1L-WSSe (Se side down)/Al(100) interface by ML-r2SCAN+rVV10 => work of separation without relaxation 0.4 J/m2
1L-PtTe₂/Hf(0001) interface by ML-r2SCAN+rVV10 => work of separation without relaxation 2.0 J/m2
1L-ZrS₃/NbN(100) interface by ML-r2SCAN+rVV10 => work of separation without relaxation 2.6 J/m2
monolayer PdS2 on Rh(111) by ML-r2SCAN+rVV10 => work of separation without relaxation 2.1 J/m2
1L-arsenene/Ga(010) interface by ML-r2SCAN+rVV10 => work of separation without relaxation 0.9 J/m2
monolayer PtTe2 on Sb(01-12) by ML-r2SCAN+rVV10 => work of separation without relaxation 0.4 J/m2
1L-PdSe₂/Al(111) interface by ML-r2SCAN+rVV10 => work of separation without relaxation 2.3 J/m2
1L-PbI₂/Td-WTe₂ interface by ML-r2SCAN+rVV10 => work of separation without relaxation 0.2 J/m2
monolayer ZrNCl on Pt3Sn(111) by ML-r2SCAN+rVV10 => work of separation without relaxation 0.3 J/m2
1L-WSi₂N₄/Rh(100) interface by ML-r2SCAN+rVV10 => work of separation without relaxation 0.6 J/m2
monolayer SnS2 on Au(111) by ML-r2SCAN+rVV10 => work of separation without relaxation 0.6 J/m2
1L-BiOI/PtTe interface by ML-r2SCAN+rVV10 => work of separation without relaxation 0.2 J/m2